# Properties predicted by machine learning for known or invented materials

crystal	functional	remark	φBn [eV]
HfSn in contact with gallium nitride (101̄0)	ML-r²SCAN with HSE06 band edges	this method failed a lab check	0.50
TiFe₂Ga in contact with zinc selenide (110)	ML-r²SCAN with HSE06 band edges	this method failed a lab check	0.65
rhodium dioxide in contact with aluminum nitride (0001̄)	ML-r²SCAN with HSE06 band edges	this method failed a lab check	4.06
ScIn3 on ZnS(001)	ML-r²SCAN with HSE06 band edges	this method failed a lab check	0.83